Machine-learning estimates, not calculations

{"formula": "polar orthorhombic HfO2", "sg": "Pca21", "case": "complex of the H interstitial and the vanadium interstitial", "xc": "ML-predicted HSE", "binding energy (positive if they attract) (H_i(-1) + vanadium_i(-1) → H_i–vanadium_i(-2)) [eV]": 0.35}
{"formula": "diamond-cubic Ge", "sg": "Fd-3m", "case": "Sb on Ge's site next to Zr on Ge's site", "xc": "estimated HSE", "binding energy (positive if they attract) (Sb_Ge(+1) + Zr_Ge(0) → Sb_Ge–Zr_Ge(+1)) [eV]": 0.15}
{"formula": "4H-SiC", "case": "complex of a F-on-Si substitution and the Co interstitial", "xc": "estimated HSE", "binding energy (positive if they attract) (F_Si(+1) + Co_i(+1) → F_Si–Co_i(+2)) [eV]": 1.12}
{"formula": "α-quartz SiO2", "sg": "P3221", "case": "complex of a Be-on-Si substitution and a Ge-on-Si substitution", "xc": "ML-predicted HSE", "binding energy (positive if they attract) (Be_Si(-2) + Ge_Si(0) → Be_Si–Ge_Si(-2)) [eV]": 0.14}